Properties predicted by machine learning for materials that may not exist (not first-principles results):

[ML-r²SCAN] CoPd6Cu5 (No. 65): plasma frequency = 4.82 eV